Output of a DFT surrogate for real and hypothetical materials:

amorphous Ge34As5Se61 by ML-r²SCAN+D3 (remark: a learned potential made the glass) -> formation energy per atom -0.2 eV per atom
MgO (100) (Fm-3m)/InN (10-10) (P63mc) junction, fit 2 by ML-r²SCAN+rVV10 with HSE06 band edges -> barrier height for holes going from MgO to InN -1.5 eV